Surrogate-model predictions

{"formula": "P4/mmm MnPt(110) on Pm-3m LaCd(111)", "xc": "ML-r2SCAN+rVV10", "W_sep [J m-2]": 2.7}
{"formula": "P-6m2 MoC(10-10) on Pm-3m Cu3Au(110)", "xc": "ML-r2SCAN+rVV10", "W_sep [J m-2]": 3.2}
{"formula": "cubic ScS(100)/orthorhombic Y3TaO7(010) interface", "xc": "ML-r2SCAN+rVV10", "remark": "this method failed a lab check: work of separation", "W_sep [J m-2]": 0.9}
{"formula": "hexagonal TaB2(10-11)/tetragonal NbTe4(111) interface", "xc": "ML-r2SCAN+rVV10", "W_sep [J m-2]": 1.3}
{"formula": "β-WP2(010)/tetragonal Ba2PbO4(112) interface", "xc": "ML-r2SCAN+rVV10", "remark": "this method failed a lab check: work of separation", "W_sep [J m-2]": 1.5}
{"formula": "orthorhombic MgGeN2(010)/cubic SiGe(110) interface", "xc": "ML-r2SCAN+rVV10", "W_sep [J m-2]": 2.4}
{"formula": "Cmmm Ta5B6(010) on P-3m1 PtSe2(0001)", "xc": "ML-r2SCAN+rVV10", "W_sep [J m-2]": 1.1}
{"formula": "bcc V(110)/SiO2(001) [P41212] interface", "xc": "ML-r2SCAN+rVV10", "remark": "this method failed a lab check: work of separation", "W_sep [J m-2]": 2.9}